Surrogate-model predictions

{"formula": "MgTe(10-10)/InGaO3(0001) stack", "xc": "ML-r2SCAN+rVV10", "W_sep [J/m2]": 0.7}
{"formula": "LaPt2(100)/Ti2GaN(0001) stack", "xc": "ML-r2SCAN+rVV10", "W_sep [J/m2]": 3.82}
{"formula": "Pm(0001)/RbLuSe2(11-20) stack", "xc": "ML-r2SCAN+rVV10", "remark": "this method failed a lab check: work of separation", "W_sep [J/m2]": 1.21}
{"formula": "P-62m TaN(11-20) on P4/nmm ThOTe(001)", "xc": "ML-r2SCAN+rVV10", "remark": "this method failed a lab check: work of separation", "W_sep [J/m2]": 0.38}
{"formula": "ZrTe2(0001)/Nb2AlC(0001) stack", "xc": "ML-r2SCAN+rVV10", "W_sep [J/m2]": 1.85}
{"formula": "Ag2ZnSnS4(103)/HoNiSb(110) stack", "xc": "ML-r2SCAN+rVV10", "W_sep [J/m2]": 1.61}
{"formula": "fcc Co(100)/ScAs(100) stack", "xc": "ML-r2SCAN+rVV10", "W_sep [J/m2]": 2.37}
{"formula": "Pm-3m TiTc(111) on Pm-3m VTc(100)", "xc": "ML-r2SCAN+rVV10", "W_sep [J/m2]": 5.66}
{"formula": "Hf3AlN(021)/tetragonal GeO2(101) stack", "xc": "ML-r2SCAN+rVV10", "remark": "this method failed a lab check: work of separation", "W_sep [J/m2]": 4.39}
{"formula": "LaMg3(111)/W2B(101) stack", "xc": "ML-r2SCAN+rVV10", "W_sep [J/m2]": 3.08}
{"formula": "Ar(110)/Na2Te(110) stack", "xc": "ML-r2SCAN+rVV10", "W_sep [J/m2]": 0.1}
{"formula": "Cmcm ScGe(001) on F-43m TmNiSb(110)", "xc": "ML-r2SCAN+rVV10", "remark": "this method failed a lab check: work of separation", "W_sep [J/m2]": 2.04}